Machine-learning estimates for materials that may not exist (not first-principles results).

compound & space group & method & result \\
\hline
Ra$_3$(AlO$_3$)(PO$_4$) & No. 186 & ML-DFT (r2SCAN) & bulk modulus K 70 GPa \\
Zn$_4$ZrTi$_3$N$_8$ & No. 8 & ML-hybrid DFT (HSE06) & estimated VBM–CBM gap 2.52 eV \\